Estimates, from a fitted model

Columns: ML-estimated direct energy gap [electronvolts]; ML-estimated coefficient of thermal conductivity [W/(m K)]; ML-estimated bandgap [eV]; ML-estimated enthalpy of formation ΔH_f [eV per atom]
As3N5, 3.7 20.6 2.59 0.38
ScAgS2, 2.7 1.37 2.07 -1.43
LaBiS3, 1.3 0.70 0.97 -1.38
Al0.1Ga1.9O3, 5.2 8.0 5.06 -2.32
SnPb3W2Se8, 1.1 0.77 0.86 -0.44
Zn0.26Sn0.74Te, 0.49 1.17 0.42 -0.35
Na2IO, 3.6 1.84 3.17 -1.54
CAl2, 2.8 25.7 1.31 -0.19
La1.3Bi0.7S3, 1.8 0.87 1.35 -1.69
Rb0.9Ag0.1Sb5Te8, 0.34 0.65 0.40 -0.23
Ge0.2O0.8S, 4.1 3.71 3.74 -0.81
Ba2TaSbO6, 3.2 1.29 3.06 -2.84
GeS0.91Te0.09, 1.3 1.06 1.37 -0.32
K2PdN2, 1.9 3.23 1.14 -0.20
YbYSe3, 1.2 1.27 1.50 -2.05
Sn0.32Ge0.68S, 1.4 1.00 1.40 -0.42
AgLu2I7, 3.4 0.485 3.48 -1.25
Ta0.5Hf0.37N0.5O1.63, 2.9 3.38 2.43 -2.78
MnCrSe4, 0.9 2.35 0.88 -0.62
Cd0.53Zn0.47O, 2.4 8.9 2.79 -1.51
Cs4Pr2SnPt2O11, 3.2 1.20 2.24 -2.01
ZnTmCuSe3, 2.0 1.26 1.83 -1.20
strontium nitride, 1.5 2.41 0.99 -0.70
monoclinic Tl2In2SeO3 [C2/c, No. 15], 2.1 1.40 1.95 -1.16